Surrogate-model predictions

{"formula": "P4/mbm Hf3Ge2(110) on Fm-3m Ag(110)", "xc": "estimated r2SCAN+rVV10", "work of separation [J m-2]": 2.71}
{"formula": "P4/mbm Ta₃B₂(100)/P2₁3 PtAl(111) interface", "xc": "estimated r2SCAN+rVV10", "work of separation [J m-2]": 4.84}
{"formula": "Fm-3m LaMg₃(110)/Pnnm Zr₂Se(100) interface", "xc": "estimated r2SCAN+rVV10", "work of separation [J m-2]": 1.54}
{"formula": "Fm-3m Pt(100)/P-3m1 SnSe₂(0001) interface", "xc": "estimated r2SCAN+rVV10", "remark": "this method failed a lab check: work of separation", "work of separation [J m-2]": 2.04}
{"formula": "Ag(111) in contact with CaWO₄(001) (scheelite structure)", "xc": "estimated r2SCAN+rVV10", "remark": "this method failed a lab check: a work of adhesion's change between two substrates", "work of separation [J m-2]": 0.47}
{"formula": "Pm-3m NdCd(111)/I4/mcm Mo₅Si₃(101) interface", "xc": "estimated r2SCAN+rVV10", "work of separation [J m-2]": 3.08}
{"formula": "R-3m PtCoO₂(01-12)/Pm-3m PdCu₃(100) interface", "xc": "estimated r2SCAN+rVV10", "work of separation [J m-2]": 2.48}
{"formula": "I4/mcm Ta₂Ni(211)/P2₁2₁2₁ GeF₂(011) interface", "xc": "estimated r2SCAN+rVV10", "remark": "this method failed a lab check: work of separation", "work of separation [J m-2]": 2.81}